About these data: all values are estimated by a machine-learned model of the named method and are neither calculated nor measured. Some random noise has been added.

With the ML-predicted r²SCAN functional, the dopant segregation energy (positive if the dopant prefers the semiconductor interior to every interface site) for the ScSi/SiGe(001) heterointerface hosting substitutional carbon (remark: an idealized interface) works out to about -1.44 eV.
For a system consisting of the a-Ho2Si2O7/Si(001) heterointerface hosting the C_Si substitutional defect (remark: an idealized interface; a learned potential made the glass), the ML-predicted r²SCAN bulk-to-interface transfer energy (dopant energy at the best interface site minus that in the semiconductor) is -1.1 eV.
If ML-predicted r²SCAN is used for the Co_i defect located at the Si(001)/RhSb (relaxed from COD 9009911) boundary (remark: an idealized interface), the resulting solute segregation energy (energy with the dopant at its preferred interface site less that with it in the semiconductor) is -2.3 eV.
Density functional theory with ML-predicted r²SCAN puts the segregation energy (dopant energy at the best interface site minus that inside the semiconductor) for an interstitial aluminum atom where V3Ge meets SiGe(110) (remark: an idealized interface) at about -2.79 eV.
